These calculated values have been blurred a little, so none is exact

Task: estimate the approximate HSE06 result for S substituting for P next to S substituting for P in cubic GaP (remark: the host may rearrange around S_P–S_P(0)).
Answer: binding energy in the neutral charge state 0.9 eV

Q: What does approximate HSE06 give for a complex of Zr substituting for Hf and interstitial F in monoclinic HfO2 [P21/c] (remark: Zr_Hf–F_i(+1) can rearrange into a lower defect; Zr_Hf–F_i can rearrange into a lower defect; F_i(+1) can rearrange into a lower defect; F_i can rearrange into a lower defect)?
A: The binding energy (positive if they attract) (Zr_Hf(0) + F_i(+1) → Zr_Hf–F_i(+1)) is 0.31 eV.

Q: What does approximate HSE06 give for F on O's site next to N on O's site in anatase TiO2 [I41/amd] (remark: F_O–N_O(+6) has rearranged away from the named sites; F_O–N_O(+6) may not be converged)?
A: The reaction energy gain for F_O(+1) + N_O(+5) → F_O–N_O(+6) is -0.21 eV.

Task: estimate the approximate HSE06 result for Mg on In's site next to P on In's site in zinc-blende InP.
Answer: fixed-charge binding energy (q = 0) 0.25 eV

Q: What does approximate HSE06 give for the F interstitial carrying total charge -1 in Cu2O [Pn-3m] (cuprite) (remark: The lowest form's or the saddle's largest moves, in the smaller cell and then in HSE06, add up to over 0.8 Å, so HSE06's value is less sure)?
A: The migration enthalpy (in all three dimensions) is 0.1 eV.

Task: estimate the approximate HSE06 result for a nearest-neighbor pair of Ta substituting for Zr and La substituting for Zr in monoclinic ZrO2 [P21/c] (remark: the host may rearrange around La_Zr–Ta_Zr(+2); the host may rearrange around La_Zr(+1)).
Answer: pair binding energy at total charge +2 0.2 eV

Task: estimate the approximate HSE06 result for a vacancy of O next to a vacancy of O in β-Ga2O3.
Answer: binding energy (positive if they attract) (between neutral defects) 0.11 eV

Task: estimate the approximate HSE06 result for a complex of Ge at a Ga site and a N atom at an interstitial site in wurtzite GaN.
Answer: defect-pair binding energy for Ge_Ga(+1) + N_i(0) → Ge_Ga–N_i(+1) 0.17 eV